What's the ML-estimated lattice thermal conductivity of Sn3Os (P42/mnm)? It's 0.9 W/(m K).
B3NiV3 (Cmcm, no. 63), ML-estimated phononic thermal conductivity: 43.0 W/(m K) (RT)